# A fitted model's guesses for materials that may not exist

With ML-r2SCAN with HSE06 band edges, we obtain for a Tb dopant on a Ca site in monoclinic Ca₃Ga₂N₄ (space group No. 15) (in the growth limit that most favours this defect) (remark: further charges may be stable) a midgap formation energy of 0.76 eV.
Calculations on a Ru dopant on an In site in cubic In₂O₃ (space group No. 206) with an ML model of the study of a defect (r2SCAN, against HSE06's band edges) (remark: further charges may be stable) yield a mid-gap defect formation energy in the most favourable chemical-potential limit of -0.61 eV.
Calculations on Co at an interstitial site in orthorhombic Ba₂TiS₄ (space group No. 62) (in the growth limit that most favours this defect) with ML-r2SCAN+rVV10 with HSE06 band edges (remark: further charges may be stable) yield a midgap formation energy of 1.46 eV.
With ML-r2SCAN with HSE06 band edges, we obtain for an O dopant on a Sb site in orthorhombic PtPSb (space group No. 61) (in the growth limit that most favours this defect) (remark: further charges may be stable) a midgap formation energy of 3.33 eV.
Calculations on a Li dopant on a Ca site in tetragonal Ca₂Cd₃Se₅ (space group No. 119) with an ML model of the study of a defect (r2SCAN+rVV10, against HSE06's band edges, with one trapped carrier's self-interaction removed) (remark: further charges may be stable) yield a mid-gap defect formation energy in the most favourable chemical-potential limit of 0.28 eV.
With ML-r2SCAN+rVV10 with HSE06 band edges, we obtain for a missing In atom in tetragonal InPS₄ (space group No. 82) (in the growth limit that most favours this defect) (remark: further charges may be stable) a midgap formation energy of 1.34 eV.
With ML-r2SCAN with HSE06 band edges, we obtain for La on Sr's site in SrZnSbF (space group P4/nmm) (in the growth that favours it most) (remark: further charges may be stable) a midgap formation energy of 0.19 eV.
With an ML model of the study of a defect (r2SCAN, against HSE06's band edges, with one trapped carrier's self-interaction removed), we obtain for Au on Mg's site in Mg2GeO4 (space group Pnma) (remark: further charges may be stable) a mid-gap defect formation energy in the most favourable chemical-potential limit of 2.22 eV.
With ML-r2SCAN with HSE06 band edges, we obtain for a Li dopant on a Sr site in rhombohedral Sr₃WO₆ (space group No. 148) (in the growth limit that most favours this defect) (remark: further charges may be stable) a midgap formation energy of 0.93 eV.
Calculations on N on O's site in Fe2Mo3O12 (space group Pbcn) (in the growth that favours it most) with ML-r2SCAN with HSE06 band edges (remark: further charges may be stable) yield a midgap formation energy of 3.76 eV.
With ML-r2SCAN with HSE06 band edges, we obtain for W on Ta's site in TaSN (space group P21/c) (in the growth that favours it most) (remark: further charges may be stable) a midgap formation energy of 0.84 eV.
With an ML model of the study of a defect (r2SCAN, against HSE06's band edges, with one trapped carrier's self-interaction removed), we obtain for H at an interstitial site in cubic BP (space group No. 216) (remark: further charges may be stable) a mid-gap defect formation energy in the most favourable chemical-potential limit of 3.33 eV.
Calculations on a N dopant on a Se site in hexagonal ordered Mg₀.₅Zn₁.₅Si₀.₇₅Ge₀.₂₅Se₄ (space group No. 173) (in the growth limit that most favours this defect) with ML-r2SCAN with HSE06 band edges (remark: further charges may be stable) yield a midgap formation energy of 2.42 eV.
Calculations on antisite La on the Cu sublattice in trigonal LaCuO₂ (space group No. 156) (in the growth limit that most favours this defect) with ML-r2SCAN with HSE06 band edges (remark: further charges may be stable) yield a midgap formation energy of 3.76 eV.
Calculations on a Fe dopant on a Ga site in tetragonal Zn₂GaPN₄ (space group No. 82) with an ML model of the study of a defect (r2SCAN, against HSE06's band edges) (remark: further charges may be stable) yield a mid-gap defect formation energy in the most favourable chemical-potential limit of 1.11 eV.
Calculations on interstitial Ag in HfZrO4 (space group P21) with an ML model of the study of a defect (r2SCAN, against HSE06's band edges) (remark: further charges may be stable) yield a mid-gap defect formation energy in the most favourable chemical-potential limit of 5.62 eV.
With ML-r2SCAN+rVV10 with HSE06 band edges, we obtain for an I dopant on a S site in trigonal HgS (space group No. 154) (in the growth limit that most favours this defect) (remark: further charges may be stable) a midgap formation energy of 1.13 eV.
Calculations on a Sn dopant on an In site in rhombohedral HgIn₄P₄S (space group No. 160) (in the growth limit that most favours this defect) with ML-r2SCAN+rVV10 with HSE06 band edges (remark: further charges may be stable) yield a midgap formation energy of -0.01 eV.
With an ML model of the study of a defect (r2SCAN+rVV10, against HSE06's band edges, with one trapped carrier's self-interaction removed), we obtain for a N dopant on a Mg site in monoclinic CaMg₂S₃ (space group No. 9) (remark: further charges may be stable) a mid-gap defect formation energy in the most favourable chemical-potential limit of 3.60 eV.
Calculations on a missing Se atom in tetragonal ordered Cd₀.₅Zn₀.₅Se (space group No. 122) (in the growth limit that most favours this defect) with ML-r2SCAN+rVV10 with HSE06 band edges (remark: further charges may be stable) yield a midgap formation energy of 1.54 eV.
Calculations on a C dopant on an O site in monoclinic Zn₃O(MoO₄)₂ (space group No. 11) (in the growth limit that most favours this defect) with ML-r2SCAN with HSE06 band edges (remark: further charges may be stable) yield a midgap formation energy of 4.85 eV.
Calculations on interstitial N in monoclinic Ga₇AsN₈ (space group No. 8) (in the growth limit that most favours this defect) with ML-r2SCAN with HSE06 band edges (remark: further charges may be stable) yield a midgap formation energy of 3.86 eV.
With an ML model of the study of a defect (r2SCAN, against HSE06's band edges), we obtain for a Tl dopant on a S site in tetragonal ordered Ge₀.₅Si₀.₅S₂ (space group No. 82) (remark: further charges may be stable) a mid-gap defect formation energy in the most favourable chemical-potential limit of 1.98 eV.
Calculations on Ir on Mg's site in MgZnSe2 (space group P-4m2) (in the growth that favours it most) with ML-r2SCAN+rVV10 with HSE06 band edges (remark: further charges may be stable) yield a midgap formation energy of 1.96 eV.